A fitted model's guesses for real and hypothetical materials (not simulated directly):

Ni$_{2}$BiS$_{3}$ (#8) / ML-r²SCAN / K$_{0}$ 59 GPa
Ca3Ga2N4 (I41/acd) / ML-r²SCAN+rVV10 / K$_{0}$ 110 GPa